Approximate values from a learned model for materials that may not exist:

formula	space group	functional	result
Co9Zn2Tl3F25	No. 4	ML-r2SCAN+U and HSE06	optical dielectric constant 2.53
PaLi2K2Se4	No. 12	ML-r2SCAN meta-GGA	r2SCAN-calculated ε_inf 4.59
Ga2ZnGeP4	No. 82	ML-r2SCAN meta-GGA	r2SCAN-calculated ε_inf 10.1
AlAsO4	No. 215	ML-r2SCAN meta-GGA	r2SCAN-calculated ε_inf 2.24
Pt3Ag8Cu3Ho2O16	No. 2	ML-r2SCAN meta-GGA	optical dielectric constant 7.15
PbMgCdO4	Imma	ML-r2SCAN meta-GGA	optical dielectric constant 4.50
Zn14CuGaS16	No. 121	ML-r2SCAN meta-GGA	r2SCAN-calculated ε_inf 5.75
YRbCs2F6	No. 225	ML-HSE06 hybrid DFT	optical dielectric constant 2.06
BeMg2O3	No. 189	ML-r2SCAN meta-GGA	r2SCAN-calculated ε_inf 2.94
K2Sn7O11	Pca21	ML-HSE06, on the structure from r2SCAN	ε∞ (HSE06) 4.22
Hf2Al3YCa2O12	No. 142	ML-r2SCAN meta-GGA	optical dielectric constant 3.55
CdH23C23N9O9	P21/c	ML-r2SCAN and r2SCAN+rVV10	optical dielectric constant 2.92
TlInSe2	I-42d	ML-r2SCAN meta-GGA	r2SCAN-calculated ε_inf 7.83
Ta2ZnO6	No. 130	ML-HSE06 hybrid DFT	optical dielectric constant 4.71
Co2O3H3Br	No. 12	ML-HSE06 hybrid DFT	optical dielectric constant 3.20
GaSr3P3	No. 64	ML-r2SCAN meta-GGA	r2SCAN-calculated ε_inf 7.59